Surrogate-model predictions

Q: What does ML-r2SCAN+rVV10 give for P63/mmc Ti(10-10) on P-3m1 SrMg2Sb2(10-11) (remark: this method failed a lab check: work of separation)?
A: The separation work is 1.6 J/m2.

Task: estimate the ML-r2SCAN+rVV10 result for the CsCl-type YbPd(110)/hexagonal MoS$_{2}$(0001) interface (remark: this method failed a lab check: work of separation).
Answer: separation work 1.31 J/m2

Q: What does ML-r2SCAN+rVV10 give for the fluorite CaF$_{2}$(110)/rhombohedral NaInSe$_{2}$(01-12) interface?
A: The separation work is 0.25 J/m2.

Task: estimate the ML-r2SCAN+rVV10 result for the bcc Mo(100)/cubic CsF(100) interface (remark: this method failed a lab check: work of separation).
Answer: separation work 0.52 J/m2

Task: estimate the ML-r2SCAN+rVV10 result for P21/c La2Si2O7(011) on P4/nmm SmSF(001).
Answer: separation work 0.6 J/m2

Q: What does ML-r2SCAN+rVV10 give for the cubic LaH$_{2}$(111)/fcc Ni(110) interface?
A: The separation work is 3.08 J/m2.

Q: What does ML-r2SCAN+rVV10 give for Li(110) on TiSi(210) (FeB structure) (remark: this method has passed no lab check, and failed one on pairs that react)?
A: The ideal work of separation (W$_{sep}$) is 1.82 J/m2.

Task: estimate the ML-r2SCAN+rVV10 result for Pm-3m ZrRu(110) on Pnma Ni2Si(101).
Answer: separation work 4.2 J/m2

Task: estimate the ML-r2SCAN+rVV10 result for the α-V$_{2}$C(010)/A15 Nb$_{3}$Au(110) interface.
Answer: separation work 5.06 J/m2

Q: What does ML-r2SCAN+rVV10 give for the tetragonal Pt$_{3}$Ge(101)/anti-ThCr2Si2-type Gd$_{2}$BiO$_{2}$(001) interface?
A: The separation work is 3.29 J/m2.

Task: estimate the ML-r2SCAN+rVV10 result for the cubic ZrN(100)/cubic LaRu$_{2}$(111) interface.
Answer: separation work 2.22 J/m2

Task: estimate the ML-r2SCAN+rVV10 result for the tetragonal ZrS(001)/monoclinic Ta$_{2}$Se$_{3}$(10-1) interface.
Answer: separation work 0.48 J/m2